Machine-learning estimates, not calculations

When a complex of sodium in place of one hafnium atom and a beryllium interstitial in HfO2 (space group Pca21) is calculated with ML-estimated HSE06 (remark: shallow levels aren't counted), the position of the -1/-3 level above the VBM is 5.09 eV.